Estimates, from a fitted model

# ML-estimated Debye characteristic temperature [K]; ML-estimated thermal conductivity [W/(m K)]; ML-estimated bulk modulus B [gigapascals]; ML-estimated formation enthalpy [eV/at.]; ML-estimated highest zone-centre phonon frequency [cm⁻¹]
erbium platinum phosphide ErPtP | 261, 12, 141, -1.37, 282
Pd-Rh compound Pd₀.₁Rh₀.₉ | 440, 110, 252, 0.01, 241
K₃Ga₃Rh₂Br₆Cl₁₂ | 146, 0.71, 11.9, -1.34, 394
scandium titanium manganese germanide Sc₂Ti₃Mn₂Ge₃ | 387, 5.4, 112, -0.68, 334
tantalum aluminum nitride Ta₃AlN | 329, 15, 240, -0.70, 613
Ba₀.₉₂Ni₄Sb₇Sn₅ [Im3̄, #204] | 267, 15, 85, -0.31, 210
chromium platinum boride CrPtB | 393, 12, 245, -0.29, 596
Ti-Au compound TiAu₅ | 188, 21, 162, -0.20, 201